ML estimates for materials that may not exist (not calculations)

| compound | symmetry | case | functional | remark | result |
|---|---|---|---|---|---|
| Ba2BiIr3O12 | C2/m | neutral O vacancy, O-rich | ML-r2SCAN+U | - | E_f 0.61 eV |
| monoclinic RaAgAuGeS4 | C2/c | - | ML-HSE06 | - | high-frequency dielectric constant 5.42 |
| Ce(001) on top of ZrO2-terminated cubic perovskite-structured BaZrO3(001) | - | - | ML-r2SCAN+rVV10 with HSE06 band edges | - | Schottky barrier height for electrons 0.37 eV |
| tetragonal zinc aluminum telluride (ZnAl2Te4) | I-42m | - | ML-r2SCAN | - | high-frequency dielectric constant 7.35 |
| Ta3Os on amorphous HfO2 | - | - | ML-r2SCAN | a learned potential made the glass | work of separation with slabs frozen at the interface geometry 3.47 J/m² |
| Bi4ZnO9 | P2/c | (010) surface | ML-r2SCAN | - | E_vac − E_VBM 6.29 eV |
| orthorhombic SnH4PbC4S8 | P2_12_12_1 | - | ML-r2SCAN and r2SCAN+rVV10 | - | high-frequency dielectric constant 4.86 |
| TlBr6Cl | P1 | - | ML-r2SCAN+rVV10 | - | formation energy from the elements -0.27 eV atom⁻¹ |